1. (001)-oriented tetragonal AgIn3As2Se2 surface in P-4m2: ML-r2SCAN+rVV10 ionization potential 5.74 eV
2. melt-quenched amorphous Si15As9Se53O23 (at.%): an ML model of a learned potential mass density 3.40 g/cm3
3. orthorhombic Au2GeTe2Se in Imm2: ML-r2SCAN+rVV10 B_0 55 GPa
4. hexagonal Mn21Sn3Te2AsO44 in P-6m2: ML-r²SCAN B_0 157 GPa
5. Al4SeS5 in R3m: ML-HSE estimated bandgap energy 2.44 eV
6. melt-quenched amorphous (Al2O3)0.58(La2O3)0.42: ML-r2SCAN with HSE06's shift (remark: a learned potential made the glass; this method failed a lab check) estimated optical band gap (Tauc) 5.80 eV
7. monoclinic BaP2N4 in Cc: ML-r²SCAN effective mass of holes 1.75 mₑ
8. monoclinic CuFe2HfC2O4F12 in C2/c: ML-r2SCAN+rVV10 electron effective mass m* 34 mₑ